Approximate values from a learned model for real and hypothetical materials (not simulated directly)

According to ML-r²SCAN shifted to the HSE06 gap+SOC, WMo2O6 [P3m1] has a refractive index at 589 nm (along c) of 2.90.
According to ML-r²SCAN+SOC, CaCl6In2 [C2/c] has a r2SCAN gap with the coupling of 3.34 eV.
At the ML-r²SCAN+rVV10 level, the (1 1 1) face of AgBr4Ga [P2_1/c] shows a predicted gap at face of 2.74 eV.
According to ML-r²SCAN shifted to the HSE06 gap, O4PtZn2 [I-42m] has a birefringence at 589 nm of 0.098.